All results below come from a machine-learned surrogate that estimates what the named method would give; none is a calculation or measurement. Some random noise has been added.

Note on the nearest-neighbour pair of Li occupying one Ti site and interstitial Na in TiO2 (P42/mnm) (remark: all defects neutral): pair binding energy with ML-predicted HSE06 is about 4.40 eV.
In this work, the binding energy (neutral pair relative to its separate neutral parts, positive if bound) for an interstitial Zr atom immediately neighbouring the Bi_P substitutional defect in zinc-blende InP at the ML-predicted HSE06 level is 0.1 eV.
In this work, the pair stabilization energy (energy saved by combining two neutral defects into a neutral complex) for the first-neighbour pair formed by the Nb-on-W substitution and one Hf atom in place of a host W atom in bulk 2H-WSe2 at the ML-predicted HSE06 level is 0.5 eV.
We consider quartz-type GeO2 with Cr substituting for Ge sitting right next to vanadium at an interstitial site, for which the ML-predicted HSE06 neutral-pair binding energy (positive when the pair is more stable than its separate neutral parts) is 4.59 eV.
For the Cl-on-As substitution adjacent to the B monovacancy in zinc-blende BAs (remark: all defects neutral), the pairwise binding energy expected from ML-predicted HSE06 is about 3.1 eV.
For reference, the ML-predicted HSE06 association energy (energy released on pairing, with all species neutral) for one Bi atom in place of a host P atom immediately neighbouring Si at a site normally held by P in zinc-blende InP is 0.02 eV.
ML-predicted HSE06 | LaAlO3 containing the Cr interstitial and the Mg-on-La substitution as nearest neighbours | neutral complex binding energy | 5.63 eV
The ML-predicted HSE06 functional places the defect-defect binding energy for Cl on the As sublattice paired with an interstitial Cl atom at nearest-neighbour distance in zinc-blende GaAs (remark: all defects neutral) at 2.6 eV.
The ML-predicted HSE06 defect-pair binding energy for monolayer MoSe2 with an added W atom on top of the layer sitting right next to Al substituting for Mo (remark: all defects neutral) is about 2.26 eV.
The ML-predicted HSE06 functional places the pairwise binding energy for C substituting for O and a single P atom replacing Ge on neighbouring sites in rutile GeO2 (remark: all defects neutral) at 2.0 eV.
What does ML-predicted HSE06 give for the pairwise binding energy of ZnS (F-43m) with substitutional Y on the Zn site sitting right next to a vacant S site (remark: all defects neutral)? 1.3 eV.
The ML-predicted HSE06 data give the defect-defect binding energy for an extra Ag atom between lattice sites immediately neighbouring the Na interstitial in bixbyite In2O3 (remark: all defects neutral) as about 0.45 eV.
Note that the ML-predicted HSE06 pair dissociation energy (energy needed to split the neutral pair into isolated neutral defects) for the nearest-neighbour pair of one Cr atom in an interstitial position and substitutional As on the N site in Si3N4 is 0.38 eV.
